crystal, space group, method, 44 component of the elastic stiffness tensor in Voigt notation [GPa]
Ca2GeSiN4, I-4, ML-r²SCAN, 82.7
tetragonal Ta₃Nb₃B₄, "P4mm, no. 99", ML-r²SCAN, 197.0
rhombohedral Mg₂Pt₃Ir, "R3̄m, no. 166", ML-r²SCAN, 65.1
cubic ZnNiCo₄S₈, "F4̄3m, no. 216", ML-r²SCAN, 59.4
Sc2PtMg2, C2/m, ML-r²SCAN+rVV10, 41.5
orthorhombic BeInGaO₄, "Pnma, no. 62", ML-r²SCAN, 93.9
tetragonal CaIrGeIn₂, "I4mm, no. 107", ML-r²SCAN, 24.9
tetragonal La₂Co₄TeGe₃, "P4̄m2, no. 115", ML-r²SCAN, 61.7
orthorhombic Sc₇In₁₆Te₄Au₈, "Cmcm, no. 63", ML-r²SCAN, 28.6
HfVZn3Ag4Au5, Imm2, ML-r²SCAN, 45.2
Ba2Ag2NiO2Se2, I4/mmm, ML-r²SCAN, 34.7
Rh2Ru, Fd-3m, ML-r²SCAN, 197.8
rhombohedral Li₂HfB₄, "R3̄m, no. 166", ML-r²SCAN, 14.5
LaYSe3, Cmcm, ML-r²SCAN+rVV10, 24.3
Zn8Ga2Ti, C2/m, ML-r²SCAN, 36.2
cubic ZrRuRhGa, "F4̄3m, no. 216", ML-r²SCAN, 96.5